Estimates from a network trained on simulations for real and hypothetical materials (not first-principles results)

At the ML-r2SCAN meta-GGA level, the (101) surface plane of tetragonal palladium indium germanide Pd5InGe (P4/mmm) shows a surface energy of 1.5 J/m2.

At the ML-r²SCAN+rVV10 level, MoTe2 (0001) [P6_3/mmc] on a Cu2ZnGeSe4 (001) [I-42m] substrate (remark: this method failed a lab check) shows a work of separation of 0.4 J/m².

At the ML-r²SCAN+rVV10 level, the (010) surface plane of orthorhombic Sr4GeSiS8 (Pmc2_1) (from the bulk band edges) shows an ionization energy of 4.8 eV.

At the ML-r2SCAN meta-GGA level, monoclinic sodium magnesium samarium fluoride NaMg4SmF12 (P2_1) shows a shear modulus of 45 GPa.

At the ML-r²SCAN+U level, the (105) surface of Ca3Th2O7 (I4/mmm) (from the bulk band edges) shows an ionization energy of 4.7 eV.

At the ML-r2SCAN meta-GGA level, tetragonal Si15H36C15N4O2 (P4/mmm) shows a hole mass of 3.1 m_e.

According to ML-HSE06 + spin-orbit coupling, the InAs1−xPx (x = 0.875)–AlAs1−xSbx (x = 0.5) heterointerface, strained to GaAs (001) (remark: this method failed a lab check) has an electron barrier from the first layer into the second of 0.3 eV.

According to ML-r²SCAN with HSE06 band edges, O vacancy in LiGeBO4 (I-4) (in the growth that favours it most) (remark: further charges may be stable) has a formation energy with Fermi level in mid gap of 1.7 eV.